# Learned estimates of DFT results for known or invented materials (not calculations)

When BaMnAs2O7 (No. 8) is calculated with ML-r2SCAN meta-GGA, the effective mass of electrons is 0.49 m₀.
When Sc(0001) on LaScO3(001) (orthorhombic perovskite structure) is calculated with ML-r2SCAN+rVV10 with HSE06 band edges, the n-type barrier height is 1.15 eV.
When Y14Zr2AlGe7W7 (No. 131) is calculated with ML-r2SCAN+rVV10, the formation enthalpy is -0.43 eV atom⁻¹.
When PtSe2 (No. 14) is calculated with ML-r2SCAN+rVV10 (remark: without LO-TO splitting), the highest-frequency Γ mode without LO–TO splitting is 233 1/cm.
When V2FeP (No. 11) is calculated with ML-r2SCAN meta-GGA, the estimated band gap is 0.00 eV.
We ran ML-r2SCAN meta-GGA on Y3Pt2ZrIn3 (P-62m) and found that its intraband plasma frequency is 3.19 eV.
When the (100) surface of BaFe5Au3 (Cmcm) is calculated with ML-r2SCAN meta-GGA, the WF is 3.52 eV.
We ran ML-HSE06 hybrid DFT on CoO2 (C2/m) and found that its high-frequency dielectric constant ε∞ is 8.2.